Estimated by a model fitted to DFT

ML-predicted r2SCAN+rVV10 predicts that GaSb(110) (F-43m) on top of NaHoS2(10-14) (R-3m) has an interface separation energy of 0.35 J/m².
ML-predicted r2SCAN+rVV10 predicts that Cu(100) (Fm-3m) on top of Ni3Ge(100) (Pm-3m) has an interface separation energy of 5.14 J/m².